Compound, Space group, Functional, Bulk modulus K [GPa]
Zr6NbN8, Cmmm, ML-r2SCAN meta-GGA, 252
WPtAg₂CoPu, Imm2, ML-r2SCAN meta-GGA, 142